Learned estimates of DFT results for real and hypothetical materials (not calculations).

With ML-r2SCAN, we obtain for orthorhombic Y-Ag-Mg compound Y3Ag4Mg4 (No. 71) a shear modulus of 19.3 GPa. With ML-r2SCAN, we obtain for Al and Ti on each other's sites in AlTi4Zr3 (P63/mmc) (charge: 0) an energy to exchange two nearby atoms of 0.34 eV. Calculations on PrAlCr2S6 (R3) with ML-HSE06 (remark: 4f levels left out) yield an estimated band gap of 1.78 eV. With ML-r2SCAN, we obtain for the (100) face of tetragonal NbZnMgLaN4 (No. 82) a surface energy of 1.55 J/m². With ML-r2SCAN+rVV10 with HSE06 band edges, we obtain for the BaSrTi2O6(100) [I4mm] [perovskite (110)]/ZnS(110) [F-43m] interface a valence offset (film less substrate) of -1.94 eV. With ML-r2SCAN, we obtain for non-crystalline (Y0.51La0.43Sc0.06)2O3 (remark: a learned potential made the glass) a formation energy of -3.41 eV/atom. Calculations on trigonal Al2TeO6 (No. 150) with ML-r2SCAN+rVV10 yield a formation energy of -2.41 eV per atom. Calculations on the (100) surface of Ba6SbP3 (I-42d) with ML-r2SCAN yield a surface energy of 0.52 J/m². With ML-r2SCAN, we obtain for the (0001) face of hexagonal Ca-Co-Tl compound CaCo3Tl2 (No. 183) a surface energy of 0.76 J/m². Calculations on non-crystalline Se-Te-Si-Sb (18 at.% Te, 13 at.% Si and 10 at.% Sb, balance Se) with an ML model of a learned potential yield a density of 4.35 g/cm³. Calculations on tetragonal ScGaO (scandium gallium oxide) (No. 139) with ML-r2SCAN yield a phonon-limited resistivity at 300 K of 32.2 μΩ cm. Calculations on non-crystalline Ta30.6O55.6N13.9 with ML-r2SCAN+rVV10 (remark: a learned potential made the glass) yield a density of 8.18 g/cm³. Calculations on tetragonal Na2K2SeO (No. 99) with ML-r2SCAN+rVV10 yield a formation energy of -1.33 eV per atom. With ML-r2SCAN, we obtain for a-Fe-Y-Ni (21 at.% Y and 8 at.% Ni, balance Fe) (remark: a learned potential made the glass; the modulus is about 15% above a fully relaxed glass's) a Young's modulus of 88 GPa. Calculations on rhombohedral CaZrN2 (calcium zirconium nitride) (No. 166) with ML-r2SCAN+rVV10 yield a bulk modulus of 178 GPa. With ML-r2SCAN+rVV10 with HSE06 band edges, we obtain for the NbN(100)/1L PtTe2 contact (remark: this method failed a lab check) an electron barrier of 0.58 eV. Calculations on AlGeSb4Pd16 (P-6c2) with ML-r2SCAN yield an estimated band gap of 0.00 eV. With ML-DD-RSH-CAM with spin-orbit coupling, we obtain for orthorhombic Ca2TeSe2I2O10 (No. 39) an estimated band gap of 5.04 eV. With ML-r2SCAN, we obtain for Zn and Ag on each other's sites in Ag2ZnSnS4 (C2) (charge: 0) an energy to exchange two nearby atoms of 0.35 eV. With ML-r2SCAN, we obtain for trigonal Sb7AsS3O8 (No. 165) a static dielectric constant of 27.4. Calculations on YPd3(110) [Pm-3m] on top of PdAs2(111) [Pa-3] with ML-r2SCAN+rVV10 (remark: this method failed a lab check) yield a work of separation of 2.96 J/m². Calculations on monoclinic C17H12BrCl4NO2 (No. 4) with ML-r2SCAN+rVV10 yield an estimated band gap of 3.35 eV. With ML-r2SCAN, we obtain for crystalline TaZrC2 on amorphous SiO2 (remark: a learned potential made the glass) a unrelaxed work of separation of 1.05 J/m². Calculations on the (201) face of monoclinic Sr-Pd-Zn compound Sr2PdZn2 (No. 12) with ML-r2SCAN yield a work function of 2.60 eV.